# Estimates from a network trained on simulations for possibly hypothetical materials (not simulated directly)

Formula	Symmetry	Functional	Energy separation between the two highest valence bands [eV]
C22H10Cl2F4	C2/c	ML-r²SCAN+rVV10	0.003
IrO(OH)	Pmn21	ML-r²SCAN+rVV10	0.235